Estimates, from a fitted model

Each compound, then its ML-estimated melting point [K]
Tl₃MgCl₅ 640
CeCs₃Br₆ 984
Ir₈Sn₉Sm₂₆ 1495
monoclinic AsSrSe₃ (P2₁/c) 969
HfScCuSe3 1590
In₂Rb₃Br₉ 731
Pt₃La₂Si₅ 1931
Imma GdPd2 1683
P-421m Ca2CdSi2O7 1664
In₂C₃N₆ 970
Cu₃N₂O₆ 642
CoMgCs₂Cl₆ 868
Sn₃Lu₅ 2146
CsO₃ 573
PrOPb 1534
tetragonal ordered Sb₀.₅As₀.₅Ru (I4/mmm) 1506
RhSeF 1186
Cl₃Sn 381
La₇Cs₃Ge₃I₁₂ 1178
FeH₉S₃ 446
VKS₃ 908
PrCs₃Br₆ 1035
HfGe₃Pt₅ 1491
cubic LaK₃Cl₆ (Fm3̄m) 971